Machine-learning estimates, not calculations

formula & functional & work of separation W$_{sep}$ [J m-2] \\
\hline
I-4 ZnGa2Se4(100) on Pna21 ZnGeN2(010) & ML-r²SCAN+rVV10 & 0.44 \\
FePd (001) on a ThTe (111) substrate & ML-r²SCAN+rVV10 & 3.3 \\